Approximate values: calculated results with some random noise added.

The short answer is that the approximate r²SCAN change in the band discontinuities ΔE_v and ΔE_c (AlAs minus GaAs) for Cl as an interstitial at the interface of AlAs on GaAs(001) (1.56×10¹⁴ per cm²) is about 0.07 eV.
In the approximate HSE06 description of Sc replacing Ga or In at the interface of In0.5Ga0.5As grown on InP(001) (impurity sheet density 1.43×10¹⁴ cm⁻²), the change in the band discontinuities ΔE_v and ΔE_c (In0.5Ga0.5As minus InP) is 0.0 eV.
The short answer is that the approximate r²SCAN change in ΔE_v and ΔE_c (Si0.75Ge0.25 − Si) for a substitutional Sn impurity (Ge or Si site) at the Si0.75Ge0.25-on-Si(110) interface (impurity sheet density 0.6×10¹⁴ cm⁻²) (remark: the alloy is an ordered stand-in) is 0.0 eV.
The approximate r²SCAN change in the band discontinuities ΔE_v and ΔE_c (In0.25Ga0.75N minus GaN) for B replacing Ga or In at the interface of In0.25Ga0.75N grown on GaN(0001) (impurity sheet density 2.85×10¹⁴ cm⁻²) is about -0.13 eV.
Estimated change in ΔE_v and ΔE_c (GaAs − Ge) for substitutional Sn on the Ge site at the GaAs/Ge(001) interface (impurity sheet density 1.55×10¹⁴ cm⁻²) (approximate HSE06): about 0.00 eV.
